Machine-learning estimates, not calculations

With surrogate HSE06, we obtain for Ti on Hf's site next to interstitial Li in HfO2 (Pca21) a binding energy Eb (Ti_Hf⁰ + Liᵢ⁺ -> (Ti_Hf-Liᵢ)⁺, isolated defects minus complex) of 0.38 eV.
With ML-HSE06, we obtain for Se on O's site next to Sn on Ga's site in beta-Ga2O3 (C2/m) a binding energy Eb (neutral defects, isolated defects minus complex) of -0.17 eV.
Calculations on Zr on B's site next to interstitial N in h-BN (P63/mmc) with ML-HSE06 yield a binding energy Eb (n-type limit, EF = Ec, isolated defects minus complex) of 1.98 eV.
With estimated HSE06, we obtain for a Nb–H defect pair (Nb_Ga–Hᵢ) in ZB GaAs a binding energy Eb (EF = Ev + Eg/2, isolated defects minus complex) of 0.75 eV.
Calculations on a Ge–P defect pair (Ge_Hf–P_Si) in HfSiO₄ (#141) with estimated HSE06 yield a binding energy Eb (neutral defects, isolated defects minus complex) of 2.12 eV.
Calculations on a F–Y defect pair (F_N–Y_Ga) in wurtzite GaN (#186) with ML-predicted HSE06 yield a binding energy Eb (neutral defects, isolated defects minus complex) of 0.8 eV.
Calculations on C on S's site next to Hf on Zn's site in zinc-blende ZnS (F-43m) with surrogate HSE06 yield a binding energy Eb (neutral defects, isolated defects minus complex) of 4.8 eV.
With ML-predicted HSE06, we obtain for a vacancy–Fe defect pair (v_Si–Feᵢ) in 4H-SiC a binding energy Eb (p-type limit, EF = Ev, isolated defects minus complex) of 2.79 eV.